These calculated values have been blurred a little, so none is exact

compound, symmetry, system, theory, remark, result
corundum (aluminum(III) oxide), -, V_O–V_O complex, approximate HSE06, -, "E_bind (V_O²⁻ + V_O⁰ ⇌ (V_O-V_O)²⁻, positive means attraction) 1.42 eV"
ferroelectric orthorhombic hafnium(IV) oxide, -, V_O–N_O complex, approximate HSE06, a level of N_O–v_O may be missing, "E_bind (N_O⁻ + V_O⁺ ⇌ (N_O-V_O)⁰, positive means attraction) 0.13 eV"
zirconium(IV) oxide, P21/c, "Ge interstitial migration, monoclinic, +4 charge state", approximate r²SCAN, -, migration barrier in the (1 0 0) plane 2.7 eV
w-aluminium nitride, -, Mg_Al–Ga_Al complex, approximate HSE06, -, "E_bind (neutral pair from neutral constituents, positive means attraction) -0.16 eV"
wurtzite GaN, P63mc, F on N's site next to P on N's site, approximate HSE06, -, transition level (2+/0) above Ev 2.11 eV
HfSiO4, I41/amd, "Au migration by the interstitial mechanism, zircon-type, charge -1", approximate r²SCAN, -, energy barrier for migration along [0 0 1] 0.4 eV
4H-SiC, P63mc, As on Si's site next to interstitial N, approximate HSE06, N_i can rearrange into a lower defect, "E_bind (EF at midgap, positive means attraction) 0.43 eV"
ZrSiO4, I41/amd, N on O's site next to P on Si's site, approximate HSE06, -, "E_bind (N_O⁺ + P_Si⁺ ⇌ (N_O-P_Si)²⁺, positive means attraction) -0.4 eV"
B3 aluminium arsenide, -, Be_Al–Be_Al complex, approximate HSE06, -, acceptor level (0/−) above Ev 0.13 eV
alpha-tin(II) oxide, -, Ga_Sn–Ga_Sn complex, approximate HSE06, -, "E_bind (EF at the CBM, positive means attraction) -0.15 eV"
rhombohedral perovskite lanthanum aluminium oxide, -, V_O–V_Al complex, approximate HSE06, -, triple acceptor level (2−/3−) below Ec 0.85 eV
periclase (magnesium monoxide), -, F_O–B_Mg complex, approximate HSE06, B_Mg–F_O(-2) can rearrange into a lower defect; B_Mg–F_O can rearrange into a lower defect; at or just beyond a band edge in HSE06, double acceptor level (−/2−) below Ec -0.01 eV
zincblende gallium monoarsenide, F-43m, Si_As–Ga_As complex, approximate HSE06, -, double acceptor level (−/2−) below Ec 0.51 eV
elemental silicon-I, -, Sn_Si–N_Si complex, approximate HSE06, -, donor level (+/0) above Ev 0.92 eV
zincblende zinc monoselenide, F-43m, V_Zn–N_Se complex, approximate HSE06, N_Se–v_Zn can rearrange into a lower defect, triple acceptor level (2−/3−) above Ev 2.71 eV
TiO2, P42/mnm, "Mo migration by the interstitial mechanism, rutile, charge +6", approximate r²SCAN, "r2SCAN's barrier changed by +0.97 eV from the smaller supercell to the larger, so it may not be converged in the cell's size", energy barrier for migration along [1 -1 0] 1.17 eV